Estimates for ideal, clean interfaces

film of Na(100) [Im-3m] on Pt₆Si₅(001) [P2₁/m] by ML-predicted r2SCAN+rVV10 -> work of separation (WoS) 1.79 J m-2
R-3 CrCl3(0001) on P-3m1 La2O3(0001) by ML-predicted r2SCAN+rVV10 -> work of separation (WoS) 0.27 J m-2
film of CdP₂(010) [Pna2₁] on TeO₃(01-12) [R-3c] by ML-predicted r2SCAN+rVV10 -> work of separation (WoS) 2.16 J m-2
Fm-3m BaS(100) on I-4 BAsO4(100) by ML-predicted r2SCAN+rVV10 -> work of separation (WoS) 0.43 J m-2